This document contains no calculations or measurements, only machine-learned estimates of what each named method would give. Some random noise has been added.

The defect-defect binding energy obtained with estimated HSE06 for an interstitial F atom and Se occupying one O site on neighbouring sites in α-Al2O3 (remark: all defects neutral) is 0.8 eV.
At the estimated r2SCAN level, the solute segregation energy (energy with the dopant at its preferred interface site less that with it in the semiconductor) for Hf on Si(110) with Mg on a host lattice site at the interface (remark: an idealized interface) is -2.6 eV.
The interfacial segregation energy that estimated r2SCAN assigns to La2Ni3 on Ge(110) with one Na atom in an interstitial position at the interface (remark: an idealized interface) is -0.3 eV.
Estimated interfacial segregation energy for one S atom in an interstitial position at the Si(110) face beneath a layer of Pd (remark: an idealized interface) (estimated r2SCAN): about -2.0 eV.
For the neutral-pair binding energy (positive when the pair is more stable than its separate neutral parts) for the Ta_Zn substitutional defect in the first coordination shell of Si on the Te sublattice in ZnTe, the estimated HSE06 value is about 2.7 eV.
What does estimated HSE06 give for the stepwise interstitial binding energy of Ti at an interstitial site trapped by a vacancy with four Se on neighbouring lattice sites in silicon (remark: all defects neutral)? about 0.1 eV.
For the F interstitial sitting between the Na (bcc) film and the Si(110) surface (remark: an idealized interface), estimated r2SCAN gives the interfacial segregation energy as -3.9 eV.
For an interface between Y2Au and Si(001) containing an extra Ni atom between lattice sites (remark: an idealized interface), estimated r2SCAN gives the segregation energy (negative when the best interface site is more stable than a site inside the semiconductor) as about -1.5 eV.
In this work, the pair binding energy for the nearest-neighbour configuration of the Se_Ge substitutional defect and Zn at a site normally held by Ge in Ge (remark: all defects neutral) at the estimated HSE06 level is 1.9 eV.
Turning to an interface between W (bcc) and Si(110) containing the Pt_i defect (remark: an idealized interface), the estimated r2SCAN dopant segregation energy (best interface site relative to the semiconductor interior, negative if the interface is preferred) amounts to -2.1 eV.
If estimated HSE06 is used for the defect in silicon made by adding an interstitial Hf atom to a single Ge4V defect, the resulting incremental binding energy (separate cluster and interstitial minus the combined complex, all neutral) is 3.3 eV.
Estimated HSE06 puts the pair binding energy for the first-neighbour pair formed by one Mn atom in place of a host Ge atom and a single S interstitial in SiGe, ordered as zinc blende (the real alloy is random) (remark: all defects neutral) at 1.8 eV.
For a layer of Cu(111) on a substrate of lithium niobate-type LiTaO3(10-10) with 6.4 atoms of B per square nanometre sandwiched between them (remark: this method failed a lab check: a work of adhesion's change between two substrates), the estimated r2SCAN+rVV10 separation energy per unit area (after relaxation, impurity kept on the side that minimizes the energy) is 1.5 J/m².
As for the Nb(110)/NaCl(110) (rock salt structure) stack with 8.4e14 N atoms per square centimetre between the layers (remark: not checked against measurements), the work of separation (relaxed, with the impurity staying on whichever surface gives the lower energy) with estimated r2SCAN comes out at 0.64 J/m2.
Q: What is the estimated r2SCAN dopant segregation energy (best interface site relative to the semiconductor interior, negative if the interface is preferred) for S on the Si sublattice at the boundary between Si(110) and a film of La2Ni3 (remark: an idealized interface)? A: -5.2 eV.
The estimated r2SCAN value of the work of separation (relaxed, with the impurity staying on whichever surface gives the lower energy) for the Rh(111)/VN(001) (rock salt structure) interface with 5.4 Cl atoms per square nanometre (remark: not checked against measurements) is 0.2 J/m².
